Estimates, from a fitted model

# ML-estimated volume per atom [Å³]; ML-estimated ΔH_f [eV/atom]
KFeNa4O4 | 15.36 -1.65
BaTbScSe3F2 | 22.3 -2.87
Rb3Tm2O4Br13 | 30.7 -1.54
EuBNi3 | 12.83 -0.35
ZnBe2H8N2Br2 | 12.57 -0.61
Na0.97Li0.03ScW2O8 | 11.86 -2.64
YScGa | 23.8 -0.60
KInTeS | 31.6 -0.95
NbH5C6I3O3 | 17.05 -0.47
ReAsOF10 | 14.75 -2.09
Na2Si4Ni2H4O13 | 10.74 -2.23
Ti2Si2Ag2O9 | 11.61 -2.59
CsMnH2OF4 | 14.21 -2.32
KFeSe2O7 | 14.95 -1.28
Zn0.5Ga0.5 | 16.91 -0.06
CuPt2Se3 | 19.54 -0.31